At the ML-r²SCAN level, CaCO3 in Cmcm shows an isotopically pure average lattice thermal conductivity at 300 K (r2SCAN, BTE) of 4.2 W/(m·K). According to ML-GGA-PBEsol, Hf<sub>36</sub>SiZn<sub>18</sub>P<sub>17</sub> in P-3m1 has a modulus of rigidity (G) of 66 GPa. At the ML-r2SCAN+rVV10 level, the NaSi<sub>4</sub>BiTe<sub>3</sub> (010) surface in Pnma shows a surface energy of 0.29 J/m^2. According to ML-r²SCAN, the MgCdS<sub>2</sub> (11-20) surface in R3m has a surface energy of 0.54 J/m^2.